Learned estimates of DFT results for known or invented materials:

| Compound | Space group | Case | Functional | Heat of solution from its element [eV] |
|---|---|---|---|---|
| Ca | P63/mmc | dilute Mn solute | ML-r2SCAN | 0.71 |